Estimates for ideal, clean interfaces

| crystal | functional | remark | work of separation [J/m²] |
|---|---|---|---|
| I4/mmm SrGa4(112) on Pm-3m SrTiO3(100) | ML-estimated r²SCAN+rVV10 | this method failed a lab check: work of separation | 1.02 |